Learned estimates of DFT results for real and hypothetical materials.

LiMnO(PO4) in P-1
functional: ML-r²SCAN+U
m_e*: 2.48 m_e